Surrogate-model predictions

1. m-ZrO₂, W–Sn complex (W_Zr–Sn_Zr): surrogate hybrid DFT (HSE06) binding energy E_b (energy cost of separating the pair) for neutral defects 0.09 eV
2. theta-Al₂O₃, vanadium at an interstitial site adjacent to a substitutional Si impurity at the Al site: ML-hybrid DFT (HSE06) binding energy E_b (energy cost of separating the pair) for (Si_Al–vanadiumᵢ)•• from Si_Al• + vanadiumᵢ• -0.36 eV
3. quartz (SiO₂) (space group P3₂21), Li–Al complex (Liᵢ–Al_Si): ML-predicted hybrid DFT (HSE06) binding energy E_b (energy cost of separating the pair) for E_F at midgap 1.28 eV
4. 4H-SiC, Sc–O complex (Sc_Si–O_C): estimated hybrid DFT (HSE06) binding energy E_b (energy cost of separating the pair) for (O_C–Sc_Si)× from O_C• + Sc_Si′ 2 eV
5. tungstenite (WS₂) (space group P6₃/mmc), vanadium at an interstitial site adjacent to Co at an interstitial site: surrogate hybrid DFT (HSE06) binding energy E_b (energy cost of separating the pair) for (Coᵢ–vanadiumᵢ)• from Coᵢ• + vanadiumᵢ× 0.4 eV
6. zinc-blende GaP (space group F-43m), interstitial Cr next to interstitial H: ML-hybrid DFT (HSE06) binding energy E_b (energy cost of separating the pair) for (Crᵢ–Hᵢ)× from Crᵢ• + Hᵢ′ 1.39 eV
7. β-Si₃N₄, vacancy–As complex (V_N–As_N): ML-predicted hybrid DFT (HSE06) binding energy E_b (energy cost of separating the pair) for (As_N–V_N)• from As_N× + V_N• 0.94 eV
8. CaF₂ (space group Fm3̄m), In–Cu complex (In_Ca–Cu_Ca): ML-estimated hybrid DFT (HSE06) binding energy E_b (energy cost of separating the pair) for E_F at midgap 0.63 eV
9. 2H-AlN, vacancy–Li complex (V_Al–Li_Al): estimated hybrid DFT (HSE06) (remark: shallow levels aren't counted) E(-1/-2) - E_VBM 2.27 eV
10. 2H-MoS₂, Co–Na complex (Coᵢ–Na_Mo): ML-estimated hybrid DFT (HSE06) binding energy E_b (energy cost of separating the pair) for (Na_Mo–Coᵢ)′′ from Na_Mo′′′ + Coᵢ• 1.59 eV
11. ZB InP, W–Ge complex (W_In–Ge_In): estimated hybrid DFT (HSE06) binding energy E_b (energy cost of separating the pair) for neutral defects 0.02 eV
12. tetragonal SrTiO₃, Co–P complex (Coᵢ–P_Sr): ML-predicted hybrid DFT (HSE06) (remark: shallow levels aren't counted) E(+3/+2) - E_VBM 2.02 eV
13. zinc-blende SiGe (space group F4̄3m), Be–Pd complex (Beᵢ–Pd_Ge), ordered mixed crystal: ML-estimated hybrid DFT (HSE06) (remark: shallow levels aren't counted) E_CBM - E(+2/+1) 1.01 eV
14. In2O3 (space group Ia-3), C migration by the vacancy mechanism, bixbyite, on In's site, paired with a vacancy of In, charge -2: estimated DFT (r2SCAN) migration barrier 2.57 eV
15. cubic Y₂O₃, Ni–Si complex (Niᵢ–Si_Y): surrogate hybrid DFT (HSE06) (remark: shallow levels aren't counted) E(+4/+3) - E_VBM 0.32 eV
16. h-BN, Hf–B complex (Hf_B–B_N): ML-hybrid DFT (HSE06) (remark: shallow levels aren't counted) E(+1/0) - E_VBM 2.09 eV
17. monoclinic HfO₂ (space group P2₁/c), N–Cu complex (Nᵢ–Cuᵢ): surrogate hybrid DFT (HSE06) binding energy E_b (energy cost of separating the pair) for E_F at midgap 0.86 eV
18. rutile SnO₂, Hᵢ migration, q = -1: surrogate hybrid DFT (HSE06) migration barrier 0.59 eV
19. wurtzite GaN, diffusion of the Cd_Ga-V_Ga complex, q = -4: surrogate DFT (r2SCAN) migration barrier 2.22 eV
20. tetragonal GeO₂, F–Ca complex (F_O–Ca_Ge): surrogate hybrid DFT (HSE06) binding energy E_b (energy cost of separating the pair) for (Ca_Ge–F_O)× from Ca_Ge′ + F_O• 1.28 eV
21. diamond cubic Si (space group Fd-3m), Pd on Si's site next to Re on Si's site: ML-estimated hybrid DFT (HSE06) binding energy E_b (energy cost of separating the pair) for E_F at midgap 1.31 eV
22. zinc-blende GaAs, Ni–K complex (Niᵢ–K_Ga): surrogate hybrid DFT (HSE06) binding energy E_b (energy cost of separating the pair) for (K_Ga–Niᵢ)• from K_Ga× + Niᵢ• 0.77 eV
23. cubic diamond (C), F–I complex (Fᵢ–I_C): ML-predicted hybrid DFT (HSE06) (remark: shallow levels aren't counted) E(0/-1) - E_VBM 4.73 eV
24. α-SnO (space group P4/nmm), Y–Al complex (Y_Sn–Al_Sn): ML-predicted hybrid DFT (HSE06) binding energy E_b (energy cost of separating the pair) for E_F at midgap 0.33 eV
25. beta-Ga₂O₃, K–Fe complex (Kᵢ–Feᵢ): surrogate hybrid DFT (HSE06) (remark: shallow levels aren't counted) E(+2/+1) - E_VBM 3.34 eV
26. zinc-blende CdTe, Zrᵢ migration, q = +2: ML-predicted DFT (r2SCAN) migration barrier 1.2 eV
27. A-La₂O₃, C–B complex (C_La–B_La): surrogate hybrid DFT (HSE06) binding energy E_b (energy cost of separating the pair) for E_F at the CBM -0.33 eV
28. rutile TiO₂, diffusion of the Zn_Ti-V_Ti complex, q = -6: ML-predicted DFT (r2SCAN) migration barrier 1.58 eV
29. cubic Sc2O3 (space group Ia-3), Se on O's site next to interstitial O: surrogate hybrid DFT (HSE06) (remark: shallow levels aren't counted) E(+5/+4) - E_VBM 0.04 eV
30. rock-salt MgO, Cr–F complex (Crᵢ–F_O): ML-hybrid DFT (HSE06) binding energy E_b (energy cost of separating the pair) for (F_O–Crᵢ)× from F_O• + Crᵢ× + e⁻ 0.69 eV
31. zinc-blende ZnTe, Snᵢ migration, q = +2: ML-estimated hybrid DFT (HSE06) migration barrier 1.07 eV
32. zircon-type ZrSiO₄, Asᵢ migration, q = +1: estimated DFT (r2SCAN) migration barrier 0.6 eV